Throughout this document, values are a machine-learned model's estimates of what the named functional would produce, not calculations or measurements. Some random noise has been added.

The entry for B at a site normally held by Si at the amorphous La2O3/Si(001) interface (remark: an idealized interface; a learned potential made the glass) records the ML-estimated r2SCAN best-site segregation energy as -0.7 eV.
Turning to matlockite-type LaOBr(001) covered first with 0.33 ML of C and then with Ni(111) (remark: this method failed a lab check: a work of adhesion's change between two substrates), the ML-estimated r2SCAN+rVV10 relaxed adhesion energy (work per area to split the interface, minimized over which surface keeps the impurity) amounts to 0.6 J/m2.
Density functional theory with ML-estimated HSE06 puts the defect-pair binding energy (all species neutral, positive for attraction) for the nearest-neighbour configuration of interstitial Li and a single In atom replacing Y in Y2O3 (Ia-3) at 1.2 eV.
The value we adopt for the ML-estimated HSE06 binding energy (drop in energy from two distant neutral defects to one neutral pair) of the first-neighbour pair formed by the vanadium interstitial and substitutional Si on the B site in BAs is 0.3 eV.
The ML-estimated r2SCAN result for the relaxed work of separation (cost per unit area of detaching the film, with the impurity on the more favourable face) of Au(111) bonded to RuO2(100) (rutile structure) with a sheet density of 6.2e14 Cr atoms per cm² in between (remark: not checked against measurements) is 1.18 J/m2.
The value we adopt for the ML-estimated r2SCAN segregation energy per atom (most stable interface position minus a position inside the semiconductor) of Mo at an interstitial site at the interface between V and Ge(001) (remark: an idealized interface) is about -3.6 eV.
For an extra Na atom between lattice sites and a single As atom replacing Si side by side in SiGe, ordered as zinc blende (the real alloy is random), the ML-estimated HSE06 complex binding energy (sum of the two neutral formation energies minus that of the neutral pair) is about 0.9 eV.
When substitutional C at the plane of contact between Y5Sn3 (relaxed from COD 1527516) and Si(001) (remark: an idealized interface) is treated with ML-estimated r2SCAN, the solute segregation energy (energy with the dopant at its preferred interface site less that with it in the semiconductor) is -1.5 eV.
Our ML-estimated HSE06 estimate of the binding energy (neutral pair relative to its separate neutral parts, positive if bound) for the In-on-W substitution next to a vacancy left by a missing Se atom in monolayer WSe2 is 1.7 eV.
ML-estimated HSE06 predicts the binding energy (neutral pair relative to its separate neutral parts, positive if bound) for the nearest-neighbour configuration of an interstitial Zr atom and substitutional N on the Si site in SiGe to be about 2.45 eV.
